Estimates, from a fitted model

For each compound: ML-estimated bandgap [eV]; ML-estimated bulk modulus [GPa]; ML-estimated formation enthalpy [eV/atom]; ML-estimated Debye temperature [K]
Ba2TeS3 = 2.2 35.9 -1.61 190
Ca2CdBrS6 = 2.6 38.5 -1.23 260
InBi2Se0.03S3.97Cl = 1.5 41.2 -0.61 210
Nd3Mg0.45Cd0.05SiS7 = 2.7 68 -1.92 300
BaO12P4Rb2 = 7.3 33.9 -2.70 320
Rb2NbKO4 = 4.9 33.7 -2.41 220
Al0.85Ga0.15As0.29Sb0.71 = 1.5 61 -0.35 310
CdCa2(SN)2 = 2.0 63 -1.04 320
TmTaO4 = 5.1 169 -3.57 400
Rb0.22Cs0.78SnCl3 = 2.9 18.8 -1.61 170
Al0.05Ga0.95Sb = 0.78 56 -0.22 270
RbSmCdTe3 = 1.7 20.7 -1.21 140
NiAg2SnO4 = 1.8 119 -1.08 280
Na2Al2RuS6 = 1.8 28.4 -1.15 260
CsLa0.2ZnCe0.8S3 = 2.7 31.2 -1.82 210
BaAl2S4 = 5.0 37.6 -1.81 290